Calculated results with some random noise added

The complex formed by substitutional N on the O site and substitutional P on the Ge site (N_O–P_Ge) in alpha-quartz germanium dioxide was studied in approximate HSE, where its Eb ((N_O–P_Ge)^+ from N_O^0 + P_Ge^+, energy cost of separating the pair) equals 0.69 eV. As on C's site next to As on C's site in C (space group Fd-3m) was studied in approximate HSE, where its Eb ((As_C–As_C)^2+ from As_C^+ + As_C^+, energy cost of separating the pair) equals -3.39 eV. Ru diffusing interstitially in fluorite-type calcium fluoride (singly positive, unpaired electrons: 3) was studied in approximate r²SCAN (remark: 1 of the search's elastic bands or relaxations gave no result, which could hide a lower path; r2SCAN's barrier changed by -0.36 eV from the smaller supercell to the larger, so it may not be converged in the cell's size), where its migration barrier for 3D diffusion equals 2.62 eV. Within approximate HSE, Ca on Ga's site next to Li on Ga's site in β-Ga2O3 (space group C2/m) is found to have a trap level Et − Ev (−/0) of 2.09 eV. B on Ga's site next to a vacancy of Ga in zinc-blende GaAs (space group F-43m) was studied in approximate HSE (remark: B_Ga–v_Ga can rearrange into a lower defect; v_Ga can rearrange into a lower defect), where its Eb (p-type limit, EF = Ev, energy cost of separating the pair) equals 0.26 eV. The complex formed by substitutional S on the C site and substitutional vanadium on the Si site in 4H-silicon carbide (space group No. 186) was studied in approximate HSE, where its Eb ((S_C–vanadium_Si)^0 from S_C^+ + vanadium_Si^-, energy cost of separating the pair) equals 1.86 eV. Within approximate r²SCAN, Hf diffusing interstitially in zinc-blende ZnSe (net charge +4) (remark: In r2SCAN a form with the displaced host atom further from the guest, or the host further rearranged, lies up to 0.1 eV below the lowest compact form) is found to have a migration barrier for 3D diffusion of 0.3 eV. The complex formed by substitutional Zn on the Al site and a N monovacancy (Zn_Al–V_N) in wurtzite aluminum nitride was studied in approximate HSE, where its trap level Et − Ev (2−/−) equals 5.44 eV. Within approximate HSE, C on O's site next to Ti on Hf's site in HfZrO4 (space group Pc) (an ordered alloy) is found to have an Eb ((C_O–Ti_Hf)^2- from C_O^2- + Ti_Hf^0, energy cost of separating the pair) of 1.09 eV. The complex formed by a N-on-B antisite and substitutional O on the N site (N_B–O_N) in hexagonal boron nitride was studied in approximate HSE, where its Eb ((N_B–O_N)^+ from N_B^0 + O_N^+, energy cost of separating the pair) equals 0.79 eV. Within approximate HSE, F diffusing interstitially in rutile tin dioxide (singly positive) is found to have a migration energy along [1 1 0] of 1.91 eV. Within approximate HSE, the complex formed by an Au substitutional and an In substitutional (Au_Si–In_Si) in silicon-I is found to have an Eb ((Au_Si–In_Si)^0 from Au_Si^+ + In_Si^-, energy cost of separating the pair) of 1.11 eV. Within approximate HSE, the complex formed by substitutional B on the Si site and an O monovacancy (B_Si–V_O) in hafnon (hafnium silicate) is found to have an Eb ((B_Si–V_O)^+ from B_Si^- + V_O^2+, energy cost of separating the pair) of 3.06 eV. Migration of the Ca_Al–V_Al pair in θ-alumina (net charge -4) was studied in approximate HSE (remark: r2SCAN's barrier changed by +0.33 eV from the smaller supercell to the larger, so it may not be converged in the cell's size), where its migration energy along [0 1 0] equals 3.04 eV. Within approximate r²SCAN, Ga diffusing interstitially in bixbyite indium oxide (triply positive) is found to have a migration barrier for 3D diffusion of 1.16 eV. Within approximate HSE, the complex formed by substitutional Ba on the Hf site and substitutional W on the Hf site (Ba_Hf–W_Hf) in monoclinic hafnium oxide (remark: some electrons of Ba_Hf–W_Hf(-3) may be the host's own) is found to have a trap level Et − Ev (3−/2−) of 5.55 eV. Within approximate r²SCAN, Pt migration by the interstitial mechanism in LaAlO3 (space group R-3c) (rhombohedral, charge 0) is found to have a migration barrier for 3D diffusion of 1.55 eV. The complex formed by substitutional Nb on the Ti site and substitutional Y on the Ti site (Nb_Ti–Y_Ti) in anatase (titanium dioxide) was studied in approximate HSE (remark: the host may rearrange around Nb_Ti–Y_Ti(+2); the host may rearrange around Y_Ti(+1)), where its Eb ((Nb_Ti–Y_Ti)^2+ from Nb_Ti^+ + Y_Ti^+, energy cost of separating the pair) equals 0.05 eV. Au diffusing interstitially in bixbyite scandium oxide (singly positive) was studied in approximate r²SCAN, where its migration barrier for 3D diffusion equals 1.15 eV. Within approximate HSE, the complex formed by substitutional Mg on the Zn site and a Zn-on-Ga antisite (Mg_Zn–Zn_Ga) in IGZO (space group No. 10) (ordered alloy structure) is found to have an Eb ((Mg_Zn–Zn_Ga)^0 from Mg_Zn^0 + Zn_Ga^0, energy cost of separating the pair) of -0.05 eV. Within approximate HSE, the complex formed by substitutional Cl on the O site and substitutional Si on the Zr site (Cl_O–Si_Zr) in m-zirconia is found to have an Eb (neutral pair from neutral constituents, energy cost of separating the pair) of 1.42 eV. Within approximate r²SCAN, migration of the Co_Ti–V_Ti pair in C54 titanium disilicide (remark: The search reached its limit of time before it had tried every likely hop, so a lower path is likelier than usual) is found to have a migration energy along [1 -1 0] of 4.21 eV. Cl on S's site next to Mo on W's site in 2H-WS2 (space group P63/mmc) was studied in approximate HSE, where its Eb (neutral pair from neutral constituents, energy cost of separating the pair) equals 0.56 eV. The complex formed by substitutional Cl on the S site and a S monovacancy (Cl_S–V_S) in molybdenite (molybdenum disulfide) (space group No. 194) was studied in approximate HSE, where its Eb ((Cl_S–V_S)^0 from Cl_S^+ + V_S^-, energy cost of separating the pair) equals 0.75 eV.